Surrogate-model predictions

a CuInS2(110)/Sr3V2O8(01-12) junction was studied in ML-estimated r²SCAN+rVV10, where its work of separation equals 1 J/m². Within ML-estimated r²SCAN+rVV10, a Ru(10-10)/RbSmSe2(10-14) junction (remark: this method failed a lab check: work of separation) is found to have a work of separation of 1.76 J/m². Immm LiC(112) on P63/mmc MoTe2(0001) was studied in ML-estimated r²SCAN+rVV10, where its work of separation equals 0.33 J/m². Within ML-estimated r²SCAN+rVV10, Im-3m Ta(110) on Fd-3m Bi2Ru2O7(111) is found to have a work of separation of 4.93 J/m². Within ML-estimated r²SCAN+rVV10, Fm-3m YH2(111) on Fd-3m LiGa(110) is found to have a work of separation of 1.26 J/m². a ScF3(100)/InGaAs2(100) [zincblende (110)] junction was studied in ML-estimated r²SCAN+rVV10, where its work of separation equals 0.6 J/m². Pnma Ni2Si(100) on P2/c ZnWO4(110) was studied in ML-estimated r²SCAN+rVV10 (remark: this method failed a lab check: work of separation), where its work of separation equals 1.63 J/m². Within ML-estimated r²SCAN+rVV10, a CoGe2(110)/Ho(0001) junction is found to have a work of separation of 3.61 J/m². a Pd7Se2(10-1)/Nb2GaC(0001) junction was studied in ML-estimated r²SCAN+rVV10, where its work of separation equals 4.54 J/m². a TaSi2(10-10)/AlAs(110) junction was studied in ML-estimated r²SCAN+rVV10 (remark: this method failed a lab check: work of separation), where its work of separation equals 1.81 J/m². Within ML-estimated r²SCAN+rVV10, an AlB2-type YSi2(11-20)/CuGaSe2(101) junction (remark: this method failed a lab check: work of separation) is found to have a work of separation of 0.94 J/m². Fm-3m NbN(100) on Pm-3m LaMg(100) was studied in ML-estimated r²SCAN+rVV10, where its work of separation equals 1.84 J/m². a Fe2B(101)/TiSi2(001) (Cmcm) junction was studied in ML-estimated r²SCAN+rVV10, where its work of separation equals 3.69 J/m². Within ML-estimated r²SCAN+rVV10, I4/mcm Hf2Si(001) on Fm-3m TiC(100) is found to have a work of separation of 3.53 J/m². Within ML-estimated r²SCAN+rVV10, Fd-3m ZrMo2(100) on Pnma GeS(001) (remark: this method failed a lab check: work of separation) is found to have a work of separation of 3.13 J/m². P-3m1 Zr5Te6(11-20) on F-43m CdS(110) was studied in ML-estimated r²SCAN+rVV10 (remark: this method failed a lab check: work of separation), where its work of separation equals 1.01 J/m².